## tetragonal Bi4 Ir14 Ru1 Sn7 Y14 (P4/mmm)
ML-r2SCAN results
estimated band gap: 0.0 eV